{"formula": "WOxNy glass (O:N = 56:44)", "xc": "ML-DFT-r2SCAN", "remark": "a learned potential made the glass", "static relative permittivity": 17.6}
{"formula": "Si0.89Ba0.11O1.89 glass", "xc": "ML-DFT-r2SCAN", "remark": "a learned potential made the glass", "static relative permittivity": 5.20}
{"formula": "SiNbOxNy glass (Si:Nb = 77:23, O:N = 81:19)", "xc": "ML-DFT-r2SCAN", "remark": "a learned potential made the glass", "static relative permittivity": 6.95}
{"formula": "amorphous La78Sc22 oxide", "xc": "ML-DFT-r2SCAN", "remark": "a learned potential made the glass", "static relative permittivity": 25.6}
{"formula": "Ge0.27Sb0.14Se0.59 glass", "xc": "ML-DFT-r2SCAN", "remark": "a learned potential made the glass", "static relative permittivity": 16.2}
{"formula": "amorphous Sn5Se62S33", "xc": "ML-DFT-r2SCAN", "remark": "a learned potential made the glass", "static relative permittivity": 7.08}
{"formula": "Hf0.67Ba0.33O1.67 glass", "xc": "ML-DFT-r2SCAN", "remark": "a learned potential made the glass", "static relative permittivity": 16.2}
{"formula": "amorphous Si56K19B17Fe8 oxide", "xc": "ML-DFT-r2SCAN", "remark": "a learned potential made the glass", "static relative permittivity": 5.16}